Machine-learning estimates, not calculations

Formula; Method; Remark; Work of separation [J/m²]
NiS(02-21)/PbF2(110); surrogate r2SCAN+rVV10; this method failed a lab check: work of separation; 0.4